Surrogate-model predictions

Formula, Functional, Work of separation [J m⁻²]
film of monoclinic TaON (100) on tetragonal Ba2HfS4 (001), ML-r2SCAN+rVV10, 1
film of cubic TiNiSn (110) on tetragonal ZrO2 (100), ML-r2SCAN+rVV10, 1.7